Predictions of a model fitted to DFT for known or invented materials

TiZn3/ZnO (10-10) interface by ML-r2SCAN with HSE06 band edges (remark: this method failed a lab check) → Φ_Bn -0.34 eV
TiNi3/diamond (001) interface by ML-r2SCAN with HSE06 band edges (remark: this method failed a lab check) → Φ_Bn 4.31 eV
V5Si3/AlGaAs2 (001) interface by ML-r2SCAN with HSE06 band edges (remark: this method failed a lab check) → Φ_Bn 0.88 eV
ZrCu5/β-Ga2O3 (001) interface by ML-r2SCAN with HSE06 band edges (remark: this method failed a lab check) → Φ_Bn 0.08 eV
AuCu/Si (111) interface, with segregated Sn by ML-r2SCAN with HSE06 band edges (remark: this method failed a lab check) → Φ_Bn 0.63 eV
HfMo2/Si (110) interface, with segregated Bi by ML-r2SCAN with HSE06 band edges (remark: this method failed a lab check) → Φ_Bn 0.33 eV
BeCu/BeTe (110) interface by ML-r2SCAN with HSE06 band edges (remark: this method failed a lab check) → Φ_Bn 1.51 eV
Zr2Ga on BAs(001) by ML-r2SCAN with HSE06 band edges (remark: this method failed a lab check) → Φ_Bn 1.06 eV
VPd2/AlGaAs2 (110) interface by ML-r2SCAN with HSE06 band edges (remark: this method failed a lab check) → Φ_Bn 0.92 eV
ScGe/c-BN (001) interface by ML-r2SCAN with HSE06 band edges (remark: this method failed a lab check) → Φ_Bn 3.41 eV
PdIn/AlN (000-1) interface by ML-r2SCAN with HSE06 band edges (remark: this method failed a lab check) → Φ_Bn 3.73 eV
La2Ni3/c-BN (110) interface by ML-r2SCAN with HSE06 band edges (remark: this method failed a lab check) → Φ_Bn 2.29 eV